Rough figures, taken from calculations and perturbed at random

When a single C atom replacing O in the first coordination shell of interstitial Li in baddeleyite-type HfO2 is calculated with approximate HSE06, the transition level above valence band (+1/0) is 2.38 eV.
When interstitial H paired with the H interstitial at nearest-neighbour distance in θ-Al2O3 is calculated with approximate HSE06, the +2/0 level relative to the VBM is 3.47 eV.
When substitutional Ga on the Zr site directly beside the F_i defect in monoclinic ZrO2 is calculated with approximate HSE06 (remark: Ga_Zr–F_i(+1) can rearrange into a lower defect; a lower state of Ga_Zr–F_i(+1) may be missing), the ε(+1/0) referenced to the valence band edge is 0.73 eV.
We ran approximate HSE06 on the 1NN complex of Sc substituting for Ga with a vacant Ga site in wurtzite GaN (remark: Sc_Ga–v_Ga can rearrange into a lower defect) and found that its binding energy (attraction positive) for Sc_Ga(0) + v_Ga(-1) → Sc_Ga–v_Ga(-1) is -0.18 eV.
When a single C vacancy adjacent to N substituting for C in 4H-SiC is calculated with approximate HSE06, the energy lowering upon pairing, N_C(+1) + v_C(-2) → N_C–v_C(-1) is 1.91 eV.